Estimated by a model fitted to DFT

Crystal & Method & W$_{sep}$ [J/m²] \\
\hline
TiTc(100) [Pm$\bar{3}$m]/Au(100) [Fm$\bar{3}$m] junction & ML-estimated r2SCAN+rVV10 & 3.3 \\